| crystal | symmetry | method | plasma energy [eV] |
|---|---|---|---|
| Ti5WRu6 | P2/m | ML-r2SCAN meta-GGA | 3.8 |